Ba2 Ge2 Mg1 O7 (No. 113), point defect P_Ge; ML-hybrid DFT (HSE06) (remark: further charges may be stable); (+/0) donor level above the valence band 4.8 eV
amorphous Y0.7Al0.3O1.5 on GaN; ML-r²SCAN with hybrid band edges (remark: a learned potential made the glass; this method failed a lab check); E_c(Y0.7Al0.3O1.5) - E_c(GaN) 1.7 eV